| Compound | Theory | n-type SBH [eV] |
|---|---|---|
| Rh (001) on Ca-terminated CaSnO₃ (010) (orthorhombic perovskite structure) | ML-r²SCAN+rVV10 with HSE06 band edges | 0.85 |
| RuAl (110) on LiTaO₃ (101̄0) (lithium niobate structure) | ML-r²SCAN+rVV10 with HSE06 band edges | 1.41 |